ML estimates for possibly hypothetical materials (not first-principles results):

With ML-r2SCAN, we obtain for MoNSc [P4/nmm] a C66 of 152.8 GPa. Calculations on O6Pu2Si [R3] with ML-r2SCAN yield a vibrational Helmholtz free energy at 298 K of 42 meV per atom. Calculations on La2N6P2Sr [P-1] with ML-r2SCAN yield an optical refractive index of 2.36. With ML-r2SCAN with HSE06's shift, we obtain for tin zinc lanthanum indium oxide glass (Sn0.51Zn0.38La0.07In0.04O1.565) (remark: a learned potential made the glass; this method failed a lab check) a RI at 633 nm of 2.064.